Estimated by a model fitted to DFT

{"compound": "In0.5Ga0.5As, with In and Ga in alternate (001) planes (the real alloy is mostly random)", "system": "Ru on interstitial sites, q = +2", "method": "estimated r2SCAN", "migration enthalpy [eV]": 0.85}
{"compound": "silicon", "system": "extra Mn atom between lattice sites immediately neighbouring interstitial Cl", "method": "ML-predicted HSE06", "remark": "shallow levels aren't counted", "+1/0 level relative to the VBM [eV]": 0.75}